ZrGe2Co4 (space group R-3m) by ML-HSE06+D3 -> ΔEf -0.2 eV/atom
BeIr2Se4 (space group Fd-3m) by ML-PBEsol -> ΔEf -0.4 eV/atom